{"compound": "monoclinic Ba2CoRuO6", "space_group": "C2/m, monoclinic", "method": "ML-r2SCAN", "energy width of the spin-wave spectrum [meV]": 76}